Surrogate-model predictions

[surrogate r²SCAN+rVV10] TiSi(210)/RuSb2(101) (remark: this method failed a lab check: work of separation): interfacial work of separation = 2.29 J/m2
[surrogate r²SCAN+rVV10] CdAs2O6(10-10)/KI(110): interfacial work of separation = 0.49 J/m2
[surrogate r²SCAN+rVV10] KErTe2(10-14)/CdF2(110): interfacial work of separation = 0.95 J/m2
[surrogate r²SCAN+rVV10] Pd(100)/AuSn4(001): interfacial work of separation = 3.32 J/m2